Estimates from a network trained on simulations for materials that may not exist.

We ran ML-r²SCAN on the dilute limit of Sr doping in Pt in Fm-3m, #225 and found that its enthalpy of solution from the pure element is -0.43 eV.